Calculated results with some random noise added

approximate DFT-HSE06 run on ferroelectric orthorhombic HfO2, defect pair of a Zr substitutional on Hf and an Y substitutional on Hf (remark: the host may rearrange around Y_Hf(+1)) finished: binding energy (positive if they attract) (Y_Hf(+1) + Zr_Hf(0) → Y_Hf–Zr_Hf(+1)) = -0.03 eV